Estimates for ideal, clean interfaces

At the ML-predicted r2SCAN+rVV10 level, a cubic niobium-germanium(100)/rhombohedral ZnPtF₆(011̄2) junction (remark: this method failed a lab check: work of separation) shows a work of separation of 4.68 J/m².
At the ML-predicted r2SCAN+rVV10 level, a cubic LuRh₂(100)/hexagonal lithium phosphide (0001) junction (remark: this method failed a lab check: work of separation) shows a work of separation of 2.05 J/m².
According to ML-predicted r2SCAN+rVV10, a hexagonal SrAg₅(112̄1)/rhombohedral PdCoO₂(0001) junction has a work of separation of 2.98 J/m².
According to ML-predicted r2SCAN+rVV10, a hexagonal Ta₃AlC₂(0001)/tetragonal Hf₃Te₂(001) junction has a work of separation of 1.71 J/m².
According to ML-predicted r2SCAN+rVV10, a tungsten(110) (Im3̄m)/orthorhombic iron diphosphide (101) junction (remark: this method failed a lab check: work of separation) has a work of separation of 4.43 J/m².
According to ML-predicted r2SCAN+rVV10, a monoclinic titanium monoxide (201)/cubic thorium monoselenide (100) junction has a work of separation of 1.69 J/m².
At the ML-predicted r2SCAN+rVV10 level, Pm-3m VTc(110) on P-3m1 Zr5Te6(10-11) shows a work of separation of 2.14 J/m².
According to ML-predicted r2SCAN+rVV10, a cubic yttrium dodecaboride (111)/hexagonal magnesium(0001) junction has a work of separation of 4.1 J/m².
According to ML-predicted r2SCAN+rVV10, an orthorhombic molybdenum digermanide (100)/cubic SmRh(100) junction has a work of separation of 3.79 J/m².
At the ML-predicted r2SCAN+rVV10 level, P63/mmc Tc(10-10) on I-42d CuAlTe2(110) (remark: this method failed a lab check: work of separation) shows a work of separation of 2.11 J/m².
According to ML-predicted r2SCAN+rVV10, a CuZn(110) coating on lithium chloride (110) (remark: this method failed a lab check: a work of adhesion's change between two substrates) has a work of separation of 0.41 J/m².
According to ML-predicted r2SCAN+rVV10, Pm-3m LaSn3(100) on Fm-3m LaSe(100) has a work of separation of 1.43 J/m².